Estimates for ideal, clean interfaces

According to ML-estimated r2SCAN+rVV10, hexagonal LaGa2(10-12) deposited on cubic antiperovskite Na3OCl(100) (remark: this method failed a lab check: work of separation) has an ideal work of separation (W_sep) of 1.68 J m⁻².